Estimated by a model fitted to DFT

Formula  Symmetry  Case  Theory  Remark  Result
α-Al2O3  -  Sc on Al's site next to interstitial O  ML-estimated HSE06  -  binding energy (positive if they attract) (between neutral defects) 0.6 eV
Si2N2O  Cmc21  Al on Si's site next to interstitial vanadium (V, which isn't a vacancy)  ML-predicted HSE06  -  pairing energy for Al_Si[1-] + vanadium_i[2+] ⇌ (Al_Si–vanadium_i)[1+] (isolated defects minus complex) 1.98 eV
Ga2O3  -  mobile interstitial H [-1], β-phase  surrogate r2SCAN  -  migration barrier 0.99 eV
4H-silicon carbide  P63mc  complex formed by a vanadium interstitial defect and silicon on the carbon site  ML-predicted DFT-HSE06  shallow levels aren't counted  transition level ε(+1/0) measured from the VBM 2.55 eV